Surrogate-model predictions

{"formula": "monoclinic HfO2", "case": "Al at a Hf site next to Na on the Hf site", "xc": "estimated HSE06", "binding energy in the neutral charge state [eV]": 1.46}
{"formula": "α-Al2O3", "sg": "R-3c", "case": "In_Al-Li_i pair", "xc": "estimated HSE06", "binding energy at E_F = mid-gap [eV]": 0.08}
{"formula": "4H-SiC", "sg": "P63mc", "case": "nearest-neighbour configuration of Mg substituting for Si and the Al_C substitutional defect", "xc": "surrogate HSE06", "binding energy at E_F = mid-gap [eV]": 0.87}
{"formula": "2H-WSe2", "case": "Mo substituting for W immediately neighbouring one Ga atom in place of a host W atom", "xc": "surrogate HSE06", "charge-conserving binding energy for Ga_W(-2) + Mo_W(0) → Ga_W–Mo_W(-2) [eV]": -0.13}